ML-HSE06 gives SnNbMoO6 (P42nm) a high-frequency dielectric constant of 5.4.